ML-r²SCAN gives Ga3RuB5 (Cm) a bulk modulus of 154 GPa.
ML-r²SCAN gives amorphous SiO2/HfO2 with an oxide layer of 50% Lu and 50% Yb (remark: a learned potential made the glass; this method failed a lab check; the HfO2 is largely crystalline) a ΔVth of -0.262 V.
ML-RPBE gives the (210) surface of MnFeGe2 (Pmm2) a RPBE Ead(H2O) of -0.43 eV.
ML-r²SCAN gives Zr2RuGa3 (P6_3/mmc) an average linear thermal expansion coefficient at 300 K of 9.6 ppm/K.
ML-r²SCAN predicts that LiTa2Al2Pd5Ru2 (P1) has an estimated energy gap of 0.00 eV.
ML-r²SCAN predicts that AuPuTeO6 (P-31c) (remark: without LO-TO splitting) has a highest optical phonon frequency at Γ of 661 cm^-1.
ML-r2SCAN+U predicts that the K3RbVMo3O8 (010) surface (C2/m) has a surface energy σ of 0.63 J/m².
ML-r²SCAN predicts that Co2Si on ZnSe(110) has an interface energy per unit area of 1.79 J/m².
ML-HSE06 on a learned potential's paths predicts that vacancy-mediated Nd self-diffusion in Nd2Ti2S7 (C2/m) (ion charge: 3, path: the easiest) has a diffusion energy barrier of 1.05 eV.
ML-r2SCAN+rVV10 predicts that amorphous B0.55Hf0.34Mg0.11O1.36N0.17 (remark: a learned potential made the glass) has a formation energy relative to the pure elements of -2.82 eV/atom.
an ML model of the study of a defect (r2SCAN+rVV10, against HSE06's band edges, with one trapped carrier's self-interaction removed) gives Rb on Sr's site in Sr3PBr3 (I4132) (remark: further charges may be stable) a defect formation enthalpy at mid-gap EF under the growth conditions most favourable to the defect of 1.31 eV.
ML-r²SCAN predicts that amorphous Se68Sb19Ge7Te6 (remark: a learned potential made the glass) has a low-frequency dielectric constant of 17.7.